Output of a DFT surrogate for possibly hypothetical materials (not calculations)

Calculations on monolayer ZrNCl on Ag(111) with ML-r²SCAN+rVV10 with HSE06 band edges (remark: this method failed a lab check) yield an electron Schottky barrier of 0.1 eV. Calculations on W and Mo on each other's sites in VWMo6 (P4/mmm) (charge: 0) with ML-r²SCAN yield a site-exchange energy for two neighboring atoms of 0.0 eV. Calculations on amorphous Ge23Zn77 with ML-r²SCAN+rVV10 (remark: a learned potential made the glass) yield an energy of formation of 0.1 eV/atom. With ML-r²SCAN+rVV10, we obtain for Mg2Pd5Al4Sb4 (R-3m) a shear elastic modulus of 31 GPa.